Estimates, from a fitted model

# ML-estimated longitudinal speed of sound [mm/μs]; ML-estimated bulk modulus B [GPa]
MgEr₂(FeAs)₆ = 4.52 90
Li₀.₈Na₀.₂Cl = 5.0 30.8
Ge₃Se₂Br₂₀ = 2.02 8.6
SrBiVO = 3.88 62
Ba₃Hf₂H₆Mo₄O₂₂ = 4.14 44.4
Mg₂.₉₆Y₀.₀₄Sb₂ = 3.89 39.0
CaH₄SeO₆ = 4.75 40.0
Ag₂LiSbSe₄ = 3.11 34.7
P₀.₈₇Mn₀.₀₄₅Hf₀.₀₀₅Sb₀.₀₈Te = 3.09 28.5
cobalt sesquisulfide = 6.2 104
AgCs₂Br₃ = 2.24 14.5
K₈Zn₁₃.₁Cu₄.₉Sb₂₈ = 3.40 36.7
Ba₂AlPSb₂Cd = 3.68 39.0
Ti₂CSe = 7.1 172
MgZnSn₂Sb₄ = 3.73 47.1
Na₃MnF₅ = 5.2 53
Ca0.52Ag0.48Rh2P2 = 5.7 160
Co₀.₀₄Er₀.₉₆ = 2.96 45.7
Cu0.3Mn0.7PSeO = 4.07 37.4
CsYbLu5AgS10 = 4.03 64
Na₃Zn₂ = 3.31 17.1
Nb3P0.2As0.8 (P42/n) = 5.9 196
Zr₂K₂InTl = 3.36 31.8
Cu2.8Ag0.2SbSe4 = 3.90 62